# Approximate values from a learned model for real and hypothetical materials

The (100) surface of Sr4Dy2InNi2Au6 (P4/mbm) was studied in ML-r²SCAN+rVV10, where its surface energy equals 0.93 J m-2.
Within ML-HSE06, monoclinic ClH4C2HO4 (P21/c, No. 14) is found to have an estimated electronic band gap of 4.73 eV.
Within ML-r²SCAN and r²SCAN+rVV10, monoclinic Mg3SSe2 (Cc, No. 9) is found to have an ε∞ of 4.10.
Within ML-r²SCAN+rVV10 with HSE06 band edges, the purple plague (111)/1L-HfSe2 contact (remark: this method failed a lab check) is found to have an electron injection barrier of 0.21 eV.